Estimates, from a fitted model

Ba3 Bi2 Te6's ML-estimated band gap energy is 0.58 eV.